Estimated by a model fitted to DFT

Task: estimate the ML-predicted r2SCAN+rVV10 result for CrB-type TaB(001)/cubic YH2(110).
Answer: ideal work of separation (W_sep) 2.44 J m⁻²

Q: What does ML-predicted r2SCAN+rVV10 give for orthorhombic HfSi(210)/cubic YB12(100)?
A: The ideal work of separation (W_sep) is 3.42 J m⁻².

Task: estimate the ML-predicted r2SCAN+rVV10 result for fcc Pd(110)/tetragonal Mo5Si3(110).
Answer: ideal work of separation (W_sep) 4.89 J m⁻²

Task: estimate the ML-predicted r2SCAN+rVV10 result for β′-NbRu(111)/orthorhombic ZnGeN2(010) (remark: this method failed a lab check: work of separation).
Answer: ideal work of separation (W_sep) 3.64 J m⁻²

Q: What does ML-predicted r2SCAN+rVV10 give for rhombohedral BiAlO3(11-20)/orthorhombic Rb2PtS2(001)?
A: The ideal work of separation (W_sep) is 0.87 J m⁻².

Q: What does ML-predicted r2SCAN+rVV10 give for D022 NbGa3(001)/hexagonal NbN(10-10)?
A: The ideal work of separation (W_sep) is 2.04 J m⁻².

Q: What does ML-predicted r2SCAN+rVV10 give for the Y(0001)/rutile-type MgF2(110) interface (remark: this method failed a lab check: a work of adhesion's change between two substrates)?
A: The separation work is 0.96 J m⁻².

Task: estimate the ML-predicted r2SCAN+rVV10 result for P63/mmc Ti(10-11) on P4/mmm CoPt(101).
Answer: ideal work of separation (W_sep) 5.07 J m⁻²

Task: estimate the ML-predicted r2SCAN+rVV10 result for bcc Ta(110)/hexagonal V2AlC(10-10).
Answer: ideal work of separation (W_sep) 3.63 J m⁻²

Task: estimate the ML-predicted r2SCAN+rVV10 result for cubic PtAl(110)/orthorhombic GeAsSe(001) (remark: this method failed a lab check: work of separation).
Answer: ideal work of separation (W_sep) 0.95 J m⁻²

Task: estimate the ML-predicted r2SCAN+rVV10 result for Bi(0001) on V-ended V3Si(001) (A15 structure) (remark: this method has passed no lab check, and failed one on pairs that react).
Answer: separation work 1.78 J m⁻²

Task: estimate the ML-predicted r2SCAN+rVV10 result for hexagonal Pt2Si3(0001)/rhombohedral B6P(0001) (remark: this method failed a lab check: work of separation).
Answer: ideal work of separation (W_sep) 3.18 J m⁻²

Q: What does ML-predicted r2SCAN+rVV10 give for P63mc PbI2(0001) on F-43m ZnS(110)?
A: The ideal work of separation (W_sep) is 0.21 J m⁻².

Q: What does ML-predicted r2SCAN+rVV10 give for cubic CdF2(110)/orthorhombic YAlO3(001)?
A: The ideal work of separation (W_sep) is 1.76 J m⁻².

Q: What does ML-predicted r2SCAN+rVV10 give for P-3m1 Ti2O(0001) on Fm-3m Rb2S(111) (remark: this method failed a lab check: work of separation)?
A: The ideal work of separation (W_sep) is 0.39 J m⁻².

Task: estimate the ML-predicted r2SCAN+rVV10 result for orthorhombic Ti3B4(001)/cubic MgSe2(110) (remark: this method failed a lab check: work of separation).
Answer: ideal work of separation (W_sep) 2.71 J m⁻²

Task: estimate the ML-predicted r2SCAN+rVV10 result for delafossite PtCoO2(0001)/cubic TiRu(110).
Answer: ideal work of separation (W_sep) 6.96 J m⁻²

Q: What does ML-predicted r2SCAN+rVV10 give for R-3m MoB2(10-11) on Pm-3m CoAl(110)?
A: The ideal work of separation (W_sep) is 4.68 J m⁻².

Task: estimate the ML-predicted r2SCAN+rVV10 result for tetragonal PdHg(110)/cubic GaAs(110) (remark: this method failed a lab check: work of separation).
Answer: ideal work of separation (W_sep) 1.05 J m⁻²

Task: estimate the ML-predicted r2SCAN+rVV10 result for the Al3Sc(111)/antifluorite-type Li2O(111) interface (remark: this method failed a lab check: a work of adhesion's change between two substrates).
Answer: separation work 0.57 J m⁻²

Q: What does ML-predicted r2SCAN+rVV10 give for R-3m B13C2(01-12) on P42/n Zr3Si(110)?
A: The ideal work of separation (W_sep) is 5.03 J m⁻².

Task: estimate the ML-predicted r2SCAN+rVV10 result for the La(111)/Ta-ended ε-Fe2N-type Ta2N(0001) interface (remark: this method has passed no lab check, and failed one on pairs that react).
Answer: separation work 3.21 J m⁻²

Task: estimate the ML-predicted r2SCAN+rVV10 result for Fm-3m Au(110) on I-42m V3S(110).
Answer: ideal work of separation (W_sep) 2.57 J m⁻²

Task: estimate the ML-predicted r2SCAN+rVV10 result for tetragonal SrNb4O6(001)/Pu2C3-type Y2C3(100).
Answer: ideal work of separation (W_sep) 1.77 J m⁻²